Approximate values: calculated results with some random noise added.

Applied to Sn in place of Ge or Si at the interface of Ge on Si(110) (1.59×10¹⁴ per cm²), approximate r2SCAN gives the segregation energy (from the interior of Si) as about -0.03 eV.
For C_N at the Al$_{0.25}$Ga$_{0.75}$N/GaN(0001) interface (2.85×10¹⁴/cm²), we find the approximate r2SCAN segregation energy (from the interior of GaN) to be about 0.02 eV.
In this work, the segregation energy (from the interior of Si0.5Ge0.5) for indium substituted for germanium or silicon at the interface of Si$_{0.5}$Ge$_{0.5}$ grown on Si(111) (1.95×10¹⁴/cm²) (remark: the alloy is an ordered stand-in) at the approximate HSE06 level is about 0.1 eV.
Modelling Ga in place of Ge or Si at the interface of Si0.75Ge0.25 on Si(110) (1.19×10¹⁴ per cm²) (remark: the alloy is an ordered stand-in) with approximate r2SCAN, one finds that the segregation energy (from the interior of Si) is about -0.17 eV.
Modelling thallium replacing germanium or silicon at the interface of Si$_{0.5}$Ge$_{0.5}$ grown on (001)-oriented germanium (1.55×10¹⁴/cm²) (remark: the alloy is an ordered stand-in) with approximate r2SCAN, one finds that the segregation energy (from the interior of Ge) is 0.06 eV.
For the In$_{0.5}$Al$_{0.5}$P/In$_{0.5}$Ga$_{0.5}$P(001) heterojunction with an interfacial F interstitial (0.78×10¹⁴/cm²), the approximate r2SCAN segregation energy (from the interior of In0.5Ga0.5P) is about -0.63 eV.
